Task: estimate the ML-r2SCAN result for Pd$_4$YLa$_5$Ca$_2$ [F$\bar{4}$3m].
Answer: intraband plasma frequency 1.9 eV

Task: estimate the ML-r2SCAN result for Ti$_2$CaAgOSe$_2$F$_2$ [I4mm].
Answer: intraband plasma frequency 1.7 eV

Task: estimate the ML-r2SCAN result for Re$_2$La [Cmcm].
Answer: intraband plasma frequency 3.5 eV

Q: What does ML-r2SCAN give for Al$_2$SrZrLa [P4/nmm]?
A: The intraband plasma frequency is 2.4 eV.

Task: estimate the ML-r2SCAN result for TaTi$_2$N$_3$ [Immm].
Answer: intraband plasma frequency 7.9 eV

Task: estimate the ML-r2SCAN result for TiGa$_2$CuSr [I$\bar{4}$m2].
Answer: intraband plasma frequency 2.7 eV

Q: What does ML-r2SCAN give for V3Fe8Rh [P3m1]?
A: The intraband plasma frequency is 2.5 eV.

Q: What does ML-r2SCAN give for Pt$_4$Sc$_4$LaCa$_3$ [Pnma]?
A: The intraband plasma frequency is 1.9 eV.